Machine-learning estimates for possibly hypothetical materials.

We ran ML-r2SCAN meta-GGA on TlZn(HSeO3)2Br (P2/c) and found that its static dielectric constant κ is 9.3. When W4IrMn3Sr8O24 (P21) is calculated with ML-r²SCAN+U and HSE06, the static dielectric constant κ is 24.9.